# Surrogate-model predictions for possibly hypothetical materials (not calculations)

Mg2Pd3Si [Cmmm, no. 65] by ML-r2SCAN -> stiffness coefficient c44 60.9 GPa
Ag3TaSe3S [Pmc21] by ML-r2SCAN+rVV10 and r2SCAN -> Fröhlich coupling constant α for holes 0.44